Rough figures, taken from calculations and perturbed at random

[approximate HSE] m-hafnium oxide, defect pair of interstitial copper and a tin atom occupying a hafnium lattice site: (3+/2+) defect level above the top of the valence band = 0.64 eV